# Learned estimates of DFT results (not first-principles results)

Q: What does ML-r2SCAN give for the (11-20) face of NiS (R3m)?
A: The work function is 5.63 eV.